Estimated by a model fitted to DFT

crystal & theory & remark & result \\
\hline
titanium aluminide (101)/boron oxide (01$\bar{1}$1) stack & ML-predicted r2SCAN+rVV10 & this method failed a lab check: a work of adhesion's change between two substrates & work of separation (WoS) 0.62 J/m^2 \\
LaCu$_{2}$(10$\bar{1}$1) on SRO(100) & ML-predicted r2SCAN+rVV10 & - & work of interfacial separation 3.19 J/m^2 \\
I41/amd Mo2N(001) on Pmmn Cu3Al(021) & ML-predicted r2SCAN+rVV10 & - & work of interfacial separation 2.78 J/m^2 \\
Ca(001) on CaMoO4(001) (scheelite structure) & ML-predicted r2SCAN+rVV10 & this method failed a lab check: a work of adhesion's change between two substrates & work of separation (WoS) 1.39 J/m^2 \\
titanium(0001)/niobium pentoxide (111) stack & ML-predicted r2SCAN+rVV10 & this method failed a lab check: a work of adhesion's change between two substrates & work of separation (WoS) 3.82 J/m^2 \\
LiZn(100) on lithium fluoride (100) & ML-predicted r2SCAN+rVV10 & this method failed a lab check: work of separation & work of interfacial separation 0.41 J/m^2 \\
zinc oxide (11$\bar{2}$0) on MgBe$_{2}$N$_{2}$(0001) & ML-predicted r2SCAN+rVV10 & - & work of interfacial separation 1.79 J/m^2 \\
molybdenum phosphide (10$\bar{1}$1) on SrZnF$_{4}$(101) & ML-predicted r2SCAN+rVV10 & this method failed a lab check: work of separation & work of interfacial separation 1.12 J/m^2 \\
Pd$_{3}$S(001) on SiC$_{2}$N$_{4}$(110) & ML-predicted r2SCAN+rVV10 & this method failed a lab check: work of separation & work of interfacial separation 0.33 J/m^2 \\
hafnium(10$\bar{1}$1) on hexagonal gallium nitride (0001)B & ML-predicted r2SCAN+rVV10 & this method failed a lab check: work of separation & work of interfacial separation 4.25 J/m^2 \\
lanthanum(111)/tantalum disilicide (10$\bar{1}$1) stack & ML-predicted r2SCAN+rVV10 & this method has passed no lab check, and failed one on pairs that react & work of separation (WoS) 2.84 J/m^2 \\
Hf$_{5}$Te$_{4}$(110) on Zr$_{5}$Te$_{4}$(110) & ML-predicted r2SCAN+rVV10 & - & work of interfacial separation 1.36 J/m^2 \\
FeNi$_{3}$(110) on tungsten mononitride (10$\bar{1}$0) & ML-predicted r2SCAN+rVV10 & - & work of interfacial separation 3.02 J/m^2 \\
lanthanum oxybromide (001) on potassium zinc fluoride (110) & ML-predicted r2SCAN+rVV10 & - & work of interfacial separation 0.63 J/m^2 \\
molybdenum diboride (01$\bar{1}$2) on cadmium bromide (0001) [4H polytype] & ML-predicted r2SCAN+rVV10 & this method failed a lab check: work of separation & work of interfacial separation 0.65 J/m^2 \\
niobium monoxide (100) on scandium trialuminide (100) & ML-predicted r2SCAN+rVV10 & - & work of interfacial separation 3.58 J/m^2 \\
CuZn(110) on LiYF4(101) (scheelite structure) & ML-predicted r2SCAN+rVV10 & this method failed a lab check: a work of adhesion's change between two substrates & work of separation (WoS) 0.38 J/m^2 \\
tantalum diarsenide (10$\bar{1}$) on niobium phosphide (001) & ML-predicted r2SCAN+rVV10 & - & work of interfacial separation 3.31 J/m^2 \\
titanium nitride (100) on boron suboxide (10$\bar{1}$1) & ML-predicted r2SCAN+rVV10 & this method failed a lab check: work of separation & work of interfacial separation 2.17 J/m^2 \\
thallium fluoride (001) on strontium zinc oxide (001) & ML-predicted r2SCAN+rVV10 & - & work of interfacial separation 1.38 J/m^2 \\
ditantalum nitride (10$\bar{1}$0) on barium hexafluorotitanate (10$\bar{1}$0) & ML-predicted r2SCAN+rVV10 & this method failed a lab check: work of separation & work of interfacial separation 1.15 J/m^2 \\
LiPd(10$\bar{1}$0) on gallium arsenide (100) & ML-predicted r2SCAN+rVV10 & this method failed a lab check: work of separation & work of interfacial separation 2.18 J/m^2 \\
Fm-3m LaMg3(110) on Pm-3n Nb3Sn(110) & ML-predicted r2SCAN+rVV10 & - & work of interfacial separation 2.85 J/m^2 \\
Pt$_{6}$Si$_{5}$(001) on germanium(111) & ML-predicted r2SCAN+rVV10 & this method failed a lab check: work of separation & work of interfacial separation 2.38 J/m^2 \\